{"compound": "SrCl2", "space_group": "Pnma, No. 62", "system": "chlorine self-interstitial (Cl(i)), at the allowed chemical potentials that minimize its formation energy", "method": "ML-r2SCAN with HSE06 band edges", "remark": "further charges may be stable", "formation energy with Fermi level at valence band top (charge 0) [eV]": 2.64}
{"compound": "Ba2SrAs4", "space_group": "Fdd2, No. 43", "system": "boron-on-arsenic substitution (B(As)), at the allowed chemical potentials that minimize its formation energy", "method": "ML-r2SCAN+rVV10 with HSE06 band edges", "remark": "further charges may be stable", "formation energy with Fermi level at valence band top (charge 0) [eV]": 2.99}
{"compound": "MgMoO4", "space_group": "C2/m, No. 12", "system": "chlorine-on-oxygen substitution (Cl(O)), at the allowed chemical potentials that minimize its formation energy", "method": "ML-r2SCAN with HSE06 band edges", "remark": "further charges may be stable", "formation energy with Fermi level at valence band top (charge 0) [eV]": 1.65}
{"compound": "Sr(BF4)2", "space_group": "C2/m", "system": "interstitial F, in the growth that favours it most", "method": "ML-r2SCAN with HSE06 band edges", "remark": "further charges may be stable", "formation energy with Fermi level at valence band top (charge 0) [eV]": 2.03}